crystal; symmetry; method; bulk modulus [GPa]
monoclinic thallium cerium yttrium sulfide (Tl₃CeY₂S₆); C2/m; ML-r2SCAN+rVV10; 49.4
trigonal HgGe₃Te₆; P3̄m1; ML-r2SCAN+rVV10; 28.5
Y3Ag3Bi4; I-43d; ML-r2SCAN+rVV10; 72
triclinic C₉H₁₁FI₂O₃; P1̄; ML-r2SCAN+rVV10; 11.5
triclinic V(O₂)(SO₄)·7H₂O; P1̄; ML-r2SCAN+U+rVV10; 28.9
monoclinic cesium hafnium tantalum nitride (Cs₂Hf₄Ta₂N₉); C2/m; ML-r2SCAN+rVV10; 109
monoclinic Si₃P₃H₉N₂; Pm; ML-r2SCAN+rVV10; 11.1
tetragonal Ti₈Zn₇CuNiAu; P4/mmm; ML-r²SCAN; 127
tetragonal intermetallic NbCo₄Mo₅; P4/mmm; ML-r²SCAN; 236
orthorhombic calcium gold silicide (Ca₆AuSi₂); Pnma; ML-r²SCAN; 36.4
cubic cesium mercury indium iodide (Cs₂HgInI₆); Fm3̄m; ML-r2SCAN+rVV10; 22.3
trigonal Y₂Ti₄C₆NF; P3̄m1; ML-r²SCAN; 197
tetragonal scandium magnesium nitride (Sc₄MgN₅); I4/m; ML-r²SCAN; 193
cubic osmium chromium silicide (Os₂CrSi); Fm3̄m; ML-r²SCAN; 314
monoclinic calcium magnesium oxide (Ca₃Mg₂O₅); C2/m; ML-r2SCAN+rVV10; 135
cubic zirconium manganese nitride (Zr₃Mn₃N); Fd3̄m; ML-r²SCAN; 113
trigonal Sr₃Ta₂FeNiN₅; P3m1; ML-r²SCAN; 128
rhombohedral ruthenium germanide (RuGe₆₄); R3̄m; ML-r²SCAN; 71
MoPd2; Immm; ML-r²SCAN; 240
rhombohedral sodium tin oxide (Na₈SnO₆); R3̄; ML-r²SCAN; 65
Cs2Na2Y5Sn2Se3; R-3m; ML-r²SCAN; 26.6
MgPd3B; Pnma; ML-r²SCAN; 147
monoclinic barium zinc aluminum silicide (Ba₂ZnAl₄Si₃); Cm; ML-r²SCAN; 59
tetragonal calcium nickel aluminum silicide (CaNiAlSi₂); I4̄m2; ML-r²SCAN; 99
orthorhombic yttrium tantalum lutetium oxide (YTa₂LuO₆); Ama2; ML-r²SCAN; 186
orthorhombic ordered ZrGe₀.₅Si₁.₅; Pmmn; ML-r²SCAN; 127
Zr2CrMn2Pd13; R-3m; ML-r²SCAN; 166
monoclinic BaLaZnRuO₆; Pc; ML-r²SCAN; 150
cubic YZr₃SiP₁₄Ir₇; Im3̄; ML-r²SCAN; 181
hexagonal Sr₄OBr₆; P6₃mc; ML-r2SCAN+rVV10; 35.1
Mo23Rh4Al3; P4/nmm; ML-r²SCAN; 253
Zr10PtSnSb4; I422; ML-r²SCAN; 123